However they are worded, all statements below give machine-learned estimates of the named method's results, not calculations or measurements. Some random noise has been added.

For a system consisting of Li on Ti's site next to interstitial H in anatase TiO2 (I41/amd), the ML-estimated HSE06 hybrid DFT binding energy (positive if they attract) (between neutral defects) is 3.9 eV.
The ML-estimated r2SCAN meta-GGA number for the segregation energy (dopant energy at the best interface site minus that inside the semiconductor) of the O interstitial in the interfacial region of Re/SiGe(001) (remark: an idealized interface) is about -0.4 eV.
For Al on Si's site next to interstitial Ti in diamond cubic Si (Fd-3m), the ML-estimated HSE06 hybrid DFT binding energy (positive if they attract) (between neutral defects) is about 1.8 eV.
Applied to the CuAu(101)/Si-terminated La2SiO5(010) boundary decorated with a sheet density of 3.2e14 F atoms per cm² (remark: this method failed a lab check: a work of adhesion's change between two substrates), ML-estimated r²SCAN+rVV10 gives the work of separation (relaxed, with the impurity staying on whichever surface gives the lower energy) as 1.2 J m⁻².
Our ML-estimated HSE06 hybrid DFT estimate of the complex binding energy (neutral pair from neutral constituents, energy released on pairing) for the Ag_Ti-Zr_Ti associate in antiferrodistortive SrTiO3 is about -0.1 eV.
The short answer is that the ML-estimated HSE06 hybrid DFT incremental binding energy (separate cluster and interstitial minus the combined complex, all neutral) for the complex formed when interstitial Zr joins the vacancy-centred Ga4V cluster in diamond-cubic Ge is 2.1 eV.
For the Mo/Si(001) heterointerface hosting the As-on-Si substitution (remark: an idealized interface), we find the ML-estimated r2SCAN meta-GGA segregation energy (best interface site versus semiconductor bulk, negative values favour pile-up) to be -0.14 eV.
If ML-estimated r2SCAN meta-GGA is used for substitutional P at the interface of Cr3Ge on Ge(111) (remark: an idealized interface), the resulting dopant segregation energy is -2.1 eV.
ML-estimated r2SCAN meta-GGA | the Au_i defect at the boundary between Ge(110) and a film of Co (remark: an idealized interface) | segregation energy | -2.8 eV
Within the ML-estimated HSE06 hybrid DFT approximation, the Eb (> 0 is attractive) for neutral defects for Si on N's site next to Ta on B's site in h-BN (P63/mmc) takes the value 4.7 eV.
The ML-estimated r2SCAN meta-GGA result for the bulk-to-interface transfer energy (dopant energy at the best interface site minus that in the semiconductor) of an extra Mn atom between lattice sites at the Nb3Ge/Si(001) interface (remark: an idealized interface) is -2.6 eV.
Q: What is the ML-estimated HSE06 hybrid DFT association energy for neutral defects (energy cost of separating the pair) for the Cl–Zn complex (Cl_{F}–Zn_{i}) in CaF2 (Fm-3m, no. 225)? A: 0.09 eV.
The entry for Bi$_\text{Si}$–Cr$_\text{Si}$ in zinc-blende Si$_{0.5}$Ge$_{0.5}$ (an ordered alloy) records the ML-estimated HSE06 hybrid DFT pairing energy (neutral pair from neutral constituents, positive = bound) as 1.6 eV.
With the ML-estimated HSE06 hybrid DFT functional, the neutral complex binding energy for monolayer WS2 with the Mg-on-W substitution sitting right next to an added Pd atom on top of the layer works out to 2.3 eV.
